Surrogate-model predictions

formula	symmetry	system	functional	remark	result
AlN	-	pair made of a substitutional Ge impurity at the Al site and a substitutional As impurity at the N site (Ge_Al–As_N)	estimated hybrid DFT (HSE06)	-	Eb for EF = Ev + Eg/2 (positive means attraction) 0.43 eV
Si	-	pair made of a Li interstitial defect and a substitutional N dopant (Li_i–N_Si)	ML-predicted hybrid DFT (HSE06)	-	Eb for neutral defects (positive means attraction) 1.45 eV
alpha-quartz SiO2	P3221	F on O's site next to Nb on Si's site	surrogate hybrid DFT (HSE06)	shallow levels aren't counted	charge-state transition level (1-/2-) referenced to the VBM 7.04 eV
hexagonal La2O3	P-3m1	pair made of a substitutional Si impurity at the La site and a substitutional Ga impurity at the O site (Si_La–Ga_O)	ML-hybrid DFT (HSE06)	-	Eb for Ga_O[0] + Si_La[1+] -> (Ga_O–Si_La)[1+] (positive means attraction) 1.74 eV